Surrogate-model predictions

We ran surrogate DFT-HSE06 on diffusion of interstitial palladium in hexagonal La2O3 (singly positive) and found that its migration barrier is 0.72 eV.

We ran ML-DFT-r2SCAN on germanium-vacancy-assisted migration of germanium-site titanium in diamond-cubic Ge (singly negative) and found that its migration barrier is 1.26 eV.

We ran ML-estimated DFT-r2SCAN on Sb migration by the interstitial mechanism in CaF2 (space group Fm-3m) (fluorite-type, charge -1) and found that its migration barrier is 0.7 eV.

When Ni migration by the interstitial mechanism in InP (space group F-43m) (zinc-blende, charge +2) is calculated with estimated DFT-r2SCAN, the migration barrier is 0.92 eV.

When diffusion of interstitial silver in α-quartz GeO2 (doubly positive) is calculated with surrogate DFT-r2SCAN, the migration barrier is 0.25 eV.

We ran ML-predicted DFT-HSE06 on gallium-vacancy-assisted migration of gallium-site tin in zinc blende GaSb (singly negative) and found that its migration barrier is 1.77 eV.

We ran ML-DFT-r2SCAN on F migration by the interstitial mechanism in NiSi (space group Pnma) (orthorhombic) and found that its migration barrier is 0.55 eV.

When diffusion of interstitial iodine in α-quartz O2Si (singly negative) is calculated with estimated DFT-r2SCAN, the migration barrier is 0.35 eV.

We ran ML-predicted DFT-r2SCAN on oxygen-vacancy-assisted migration of oxygen-site silicon in bixbyite O3Y2 (net charge 0) and found that its migration barrier is 2.31 eV.

We ran estimated DFT-r2SCAN on diffusion of interstitial phosphorus in bulk 2H-Se2W (triply positive) and found that its migration barrier is 1.39 eV.

We ran estimated DFT-r2SCAN on Ta migration by the interstitial mechanism in SnO (space group P4/nmm) (tetragonal, charge +3) and found that its migration barrier is 1.25 eV.

When Se migration by the vacancy mechanism in ZnO (space group P63mc) (wurtzite, on O's site, paired with a vacancy of O, charge 0) is calculated with estimated DFT-HSE06, the migration barrier is 2.93 eV.

We ran ML-predicted DFT-HSE06 on zinc-vacancy-assisted migration of zinc-site lanthanum in zinc blende SeZn (singly negative) and found that its migration barrier is 1.83 eV.

When diffusion of interstitial molybdenum in wurtzite AlN (triply positive) is calculated with ML-predicted DFT-r2SCAN, the migration barrier is 2.21 eV.

When diffusion of interstitial silver in ordered zinc blende As2GaIn (doubly positive) is calculated with ML-DFT-r2SCAN, the migration barrier is 0.46 eV.

We ran ML-predicted DFT-r2SCAN on titanium-vacancy-assisted migration of titanium-site chromium in rock salt CTi and found that its migration barrier is 5.18 eV.

When diffusion of interstitial magnesium in tetragonal O2Zr (doubly positive) is calculated with ML-estimated DFT-HSE06, the migration barrier is 2.11 eV.

When diffusion of interstitial ruthenium in garnet Al5O12Y3 (doubly positive) is calculated with surrogate DFT-HSE06, the migration barrier is 1.5 eV.

We ran surrogate DFT-r2SCAN on silver-vacancy-assisted migration of silver-site sodium in fcc Ag and found that its migration barrier is 0.78 eV.

We ran ML-predicted DFT-r2SCAN on Ru migration by the vacancy mechanism in TiSi2 (space group Fddd) (C54, on Si's site, paired with a vacancy of Si) and found that its migration barrier is 1.4 eV.

We ran estimated DFT-r2SCAN on diffusion of interstitial tin in rhombohedral LiO3Ta (net charge 0) and found that its migration barrier is 1.01 eV.

When diffusion of interstitial chromium in hexagonal BN (doubly positive) is calculated with ML-estimated DFT-r2SCAN, the migration barrier is 0.44 eV.

We ran ML-estimated DFT-HSE06 on diffusion of interstitial nitrogen in orthorhombic F3Y (singly negative) and found that its migration barrier is 0.94 eV.

We ran surrogate DFT-r2SCAN on oxygen-vacancy-assisted migration of oxygen-site phosphorus in zircon-type HfO4Si (singly negative) and found that its migration barrier is 3.92 eV.